formula; symmetry; method; electron-phonon resistivity at 300 K [μΩ cm]
tetragonal MnZnGa; No. 129; ML-PBEsol; 27.8
cubic Y16VRh15; No. 225; ML-PBEsol; 21.0